| crystal | space group | system | functional | remark | result |
|---|---|---|---|---|---|
| amorphous Sc1O1.09N0.27 on monolayer MoSe2 | - | - | ML-r²SCAN with hybrid band edges | a learned potential made the glass; this method failed a lab check | electron barrier 2.19 eV |
| Ta₉Ni₂Se₆ | P-62m | - | ML-r²SCAN | - | formation energy -0.61 eV per atom |
| WCu₂O₄ | Fddd | native oxygen interstitial (Oᵢ) | ML-HSE | further charges may be stable | transition level above valence band (0/-1) 0.86 eV |
| AlPd₅Hf | P4/mmm | (110) slab | ML-r²SCAN | - | work function 4.40 eV |
| ThSmGe₂ | Cmcm | neutral thorium vacancy (V_Th), Th-rich conditions | ML-r²SCAN | - | formation energy 3.06 eV |
| V₃N | C2/m | - | ML-GGA-PBEsol | - | bulk modulus 245 GPa |
| Si0.6875Ge0.21875Sn0.09375/Si0.875Ge0.125 on GaAs(001) | - | - | ML-HSE06+SOC | this method failed a lab check | electron barrier from the first layer into the second -0.28 eV |
| SnGaMn₄Ta₃Mg₂ | C2/m | (021) slab | ML-r²SCAN | - | work function 3.87 eV |
| ordered CdTe₀.₈₇₅Se₀.₁₂₅ | F-43m | nitrogen at the tellurium position (N_Te) | ML-r²SCAN+rVV10 with HSE06 band edges | further charges may be stable | transition level above valence band (0/-1) 0.05 eV |
| LaGa₂/InGaP₂(110) Schottky contact | - | - | ML-r²SCAN | - | interface energy 0.15 J/m² |
| TiHfSiO₆ | P2₁2₁2 | - | ML-r²SCAN+U | - | mean electron effective mass 5.5 electron masses |
| alpha-CaSiN₂ | - | sulfur at the nitrogen position (S_N), Δμ at the growth limit of lowest defect ΔHf | ML-r²SCAN with HSE06 band edges | further charges may be stable | formation energy with Fermi level in mid gap 2.87 eV |
| a-Si₀.₆₈Ta₀.₂₇Sr₀.₀₅O₁.₂₄₆N₀.₅₆ | - | - | an ML model of a learned potential | - | density 4.18 g/cm³ |
| crystalline ScWN₂/amorphous ZrO₂ gate stack | - | - | ML-r²SCAN | a learned potential made the glass; this method failed a lab check | effective work function 3.62 eV |
| Rh₂Er₃Ge₃ | P422 | - | ML-r²SCAN | without LO-TO splitting | highest zone-center phonon frequency 250 cm⁻¹ |
| CaSnSb₂Au₂ | Immm | - | ML-r²SCAN | - | resistivity at 300 K 49 μΩ cm |
| K5Co3F12 | P-62m | - | ML-HSE | - | predicted band gap 0.11 eV |
| a-Si₀.₄Ba₀.₃₅Al₀.₂₅O₁.₂₈₆N₀.₁₅₉ | - | - | ML-r²SCAN with HSE06's shift | a learned potential made the glass; this method failed a lab check | predicted Tauc gap 5.11 eV |
| bcc Mo | - | silver dissolved at low concentration | ML-r²SCAN | - | heat of solution from its element 1.98 eV |
| GaBeF₅ | P1 | - | ML-r²SCAN | - | hole mass 10.9 m_e |
| YCr3N6 | P6322 | (10-12) surface | ML-r²SCAN | - | work function 4.72 eV |
| TaVC₂ | R-3m | neutral carbon vacancy (Vac_C), C-rich conditions | ML-r²SCAN | - | formation energy 0.00 eV |
| HfWSe3S3 | Pm | - | ML-r²SCAN+rVV10 | without LO-TO splitting | highest zone-center phonon frequency 479 cm⁻¹ |
| TaTe₄I | P-1 | oxygen at the iodine position (O_I) | ML-HSE | further charges may be stable | transition level above valence band (0/-1) 0.32 eV |